# Neural-network predictions for possibly hypothetical materials (not first-principles results)

crystal; theory; remark; static k value
amorphous 44.9La2O3-44.9SiO2-10.1TiO2 (mol%); ML-r²SCAN; a learned potential made the glass; 18.2
amorphous Si64Se36 oxide; ML-r²SCAN; a learned potential made the glass; 5.10